Surrogate-model predictions

crystal; theory; remark; work of separation [J/m2]
Ru5Si3 (100)/TiO2 (101) (I41/amd); ML-predicted r2SCAN+rVV10; this method failed a lab check: work of separation; 1.7
AlB2-type YSi2 (10-10)/AlSb (100); ML-predicted r2SCAN+rVV10; this method failed a lab check: work of separation; 1
CoSi2 (110)/cubic ZnS (110); ML-predicted r2SCAN+rVV10; this method failed a lab check: work of separation; 1.5
LuPd (111)/BaWO4 (001); ML-predicted r2SCAN+rVV10; this method failed a lab check: work of separation; 1.2